Crystal  Space group  Method  Result
tetragonal Sn2InCa  P4/mmm  ML-r2SCAN  ρ(300 K) 20.6 micro-ohm cm
monoclinic Ga9Rh3La2  C2/c  ML-HSE06  predicted band-gap energy 0.00 eV